Calculated results with some random noise added

HfZrO4 (Pc), interstitial Zn, q = +2, ordered ferroelectric | approximate HSE06 | migration enthalpy (along [1 0 0]): 1.76 eV
β-Ga2O3, Be_Ga substitution next to substitutional nitrogen on the oxygen sublattice | approximate HSE06 | charge transition level (-1/-2) below the conduction band minimum: 0.93 eV
anatase TiO2 (I41/amd), Y on the Ti site | approximate HSE06 | transition level above valence band (0/-1): 0.93 eV
wurtzite AlN (P63mc), C_N substitution next to zirconium substituting for aluminum | approximate HSE06 | fixed-charge binding energy (q = +3): -0.82 eV
rhombohedral LaAlO3, complex of Hf substituting for Al and a Mg_Al substitution | approximate HSE06 | +2/+1 ionization level above the VBM: -0.25 eV
bixbyite In2O3, Ta interstitial carrying total charge +5 | approximate r2SCAN (remark: In r2SCAN a form with the displaced host atom further from the guest, or the host further rearranged, lies up to 1.2 eV below the lowest compact form) | energy barrier for diffusion (excluding formation) (in all three dimensions): 1.64 eV
hexagonal La2O3, V_O-H_i complex | approximate HSE06 (remark: a level of v_O(-1) may be missing) | binding energy (positive if they attract) (v_O(-1) + H_i(-1) → v_O–H_i(-2)): 0.08 eV
bulk 2H-MoS2, C_S-Nb_Mo pair | approximate HSE06 | (-1/-2) level measured from the valence band maximum: 0.85 eV
ZnSe (F-43m), substitutional Cu on the Zn sublattice diffusing with a Zn vacancy with charge -2, zinc-blende, unpaired electrons: 1 | approximate HSE06 | migration barrier (in all three dimensions): 1.23 eV
Ge, Sb_Ge–V_Ge complex in charge state -2, diamond-cubic, unpaired electrons: 1 | approximate r2SCAN (remark: At the lowest form or the saddle a carrier is only weakly bound, and spreads over much of the supercell; The program warned of excitonic_instability at the lowest form or on the highest hop, so an electronic state may not be the lowest) | activation energy for migration (in all three dimensions): 1.03 eV
zinc-blende InP, complex of a C_P substitution and a C_P substitution | approximate HSE06 | binding energy (positive if they attract) (C_P(-1) + C_P(-1) + 4 h⁺ → C_P–C_P(+2)): 2.58 eV
α-Al2O3, nearest-neighbor pair of substitutional Y on the Al sublattice and a Hf atom occupying an Al site | approximate HSE06 | binding energy evaluated at the valence band's top: -0.16 eV
wurtzite GaN, Al on Ga's site next to a vacancy of Ga | approximate HSE06 | ε(0/-1) − E_V: 1.57 eV
4H-SiC, one B atom in place of a host C atom next to a single Al atom replacing Si | approximate HSE06 | reaction energy gain for Al_Si(-1) + B_C(0) → Al_Si–B_C(-1): 0.1 eV
ZnS (F-43m), As migration by the interstitial mechanism, zinc-blende, charge -1 | approximate r2SCAN | migration barrier (in all three dimensions): 0.44 eV
diamond cubic Si (Fd-3m), single F interstitial with the As-on-Si substitution as its nearest neighbour | approximate HSE06 | binding energy (positive if they attract) (Fermi level at the conduction band's bottom): 0.78 eV
Cu (Fm-3m), Au migration by the vacancy mechanism, fcc, on Cu's site, paired with a vacancy of Cu | approximate r2SCAN | rate-limiting migration barrier (in all three dimensions): 0.99 eV
HfSiO4 (I41/amd), nearest-neighbor pair of N substituting for O and La substituting for Hf | approximate HSE06 | ε(-1/-2) above the valence band maximum: 2.76 eV
α-quartz SiO2, P on Si's site next to interstitial F | approximate HSE06 (remark: P_Si–F_i(0) is lower with its parts further apart) | transition level above valence band (+1/0): 0.89 eV
YOF, Mg on Y moving with a neighbouring V_Y with charge -4, rhombohedral | approximate HSE06 (remark: 1 of the search's elastic bands or relaxations gave no result, which could hide a lower path; The guest and the vacancy have formal charges of one sign, so they may repel, and be kept together only by the definition) | long-range migration barrier (within the (0 0 1) plane): 2.9 eV
cassiterite (SnO2), substitutional Ca on the Sn sublattice | approximate HSE06 | transition level below conduction band (-1/-2): 1.66 eV
h-BN (P63/mmc), 1NN complex of the H interstitial with the C_N substitutional defect | approximate HSE06 (remark: C_N–H_i(-2) is lower with its parts further apart) | transition level above valence band (0/-2): 5.31 eV
wurtzite ZnO, nearest-neighbor pair of Na at a Zn site and Na replacing a Zn atom | approximate HSE06 (remark: a level of Na_Zn may be missing) | E_B (neutral): 0.35 eV
m-HfO2, La substituting for Hf adjacent to the C_O substitutional defect | approximate HSE06 | binding energy (Fermi level at the conduction band's bottom): -0.68 eV